{"compound": "Ti3AlN (111)/CdP2 (110), fit 2", "method": "ML-r2SCAN+rVV10", "remark": "this method failed a lab check", "work of separation [J m-2]": 2.48}
{"compound": "NdSe (100)/cubic CdSe (110)", "method": "ML-r2SCAN+rVV10", "remark": "this method failed a lab check", "work of separation [J m-2]": 0.91}
{"compound": "TaNi3 (010)/AcCl3 (11-20)", "method": "ML-r2SCAN+rVV10", "remark": "this method failed a lab check", "work of separation [J m-2]": 0.91}
{"compound": "P-3m1 PtS2(0001) on I41/amd GdVO4(100)", "method": "ML-r2SCAN+rVV10", "remark": "this method failed a lab check", "work of separation [J m-2]": 0.36}
{"compound": "NiSi2 (111)/TaO2 (100)", "method": "ML-r2SCAN+rVV10", "remark": "this method failed a lab check", "work of separation [J m-2]": 1.28}
{"compound": "Im-3m W(110) on Fm-3m LaTe(100)", "method": "ML-r2SCAN+rVV10", "remark": "this method failed a lab check", "work of separation [J m-2]": 2.18}
{"compound": "TiSe2 (0001)/Cu (110), fit 3", "method": "ML-r2SCAN+rVV10", "remark": "this method failed a lab check", "work of separation [J m-2]": 1.30}
{"compound": "OsAs2 (001)/BeSe (110)", "method": "ML-r2SCAN+rVV10", "remark": "this method failed a lab check", "work of separation [J m-2]": 0.87}
{"compound": "I4/mmm WSi2(101) on F-43m ScPtSb(100), fit 2", "method": "ML-r2SCAN+rVV10", "remark": "this method failed a lab check", "work of separation [J m-2]": 2.20}
{"compound": "I41/amd YSi2(001) on P21/m PbTi3O7(101)", "method": "ML-r2SCAN+rVV10", "remark": "this method failed a lab check", "work of separation [J m-2]": 1.03}
{"compound": "R-3m LiCoO2(10-14) on F-43m GaP(110)", "method": "ML-r2SCAN+rVV10", "remark": "this method failed a lab check", "work of separation [J m-2]": 0.89}
{"compound": "MgMoN2 (0001)/BaMg2P2 (10-11), fit 2", "method": "ML-r2SCAN+rVV10", "remark": "this method failed a lab check", "work of separation [J m-2]": 1.67}
{"compound": "TaSi2 (10-10)/Bi2Te3 (0001)", "method": "ML-r2SCAN+rVV10", "remark": "this method failed a lab check", "work of separation [J m-2]": 1.23}
{"compound": "Sn2S3 (001)/Cu2CdGeSe4 (001)", "method": "ML-r2SCAN+rVV10", "remark": "this method failed a lab check", "work of separation [J m-2]": 0.32}
{"compound": "Fd-3m ZnAl2S4(110) on Pm-3m Sr3BiN(110)", "method": "ML-r2SCAN+rVV10", "remark": "this method failed a lab check", "work of separation [J m-2]": 1.02}
{"compound": "RuSb2 (110)/ThO2 (111), fit 3", "method": "ML-r2SCAN+rVV10", "remark": "this method failed a lab check", "work of separation [J m-2]": 0.50}